Formula	Symmetry	System	Functional	Remark	Result
Zn3Te2Se9	P21/m	interstitial Zn, in the growth that favours it most	ML-r2SCAN with HSE06 band edges	further charges may be stable	formation energy (E$_F$ = E$_g$/2) 1.59 eV
Pd	Fm-3m	dilute P solute	ML-r²SCAN	-	solution energy referenced to the solute's elemental chemical potential -0.94 eV